Task: estimate the ML-r2SCAN result for BaCaTlCl2F13 (No. 97).
Answer: formation enthalpy -2.10 eV/atom

Q: What does ML-r2SCAN give for Sr5Sn2IF (No. 140)?
A: The formation enthalpy is -1.49 eV/atom.

Q: What does ML-vdW-DF-cx give for Bi2Sn2Se5 (P-3m1)?
A: The formation enthalpy is -0.40 eV/atom.

Q: What does ML-r2SCAN+rVV10 give for ZnCd3Ga4Sb4Se4 (No. 173)?
A: The formation enthalpy is -0.42 eV/atom.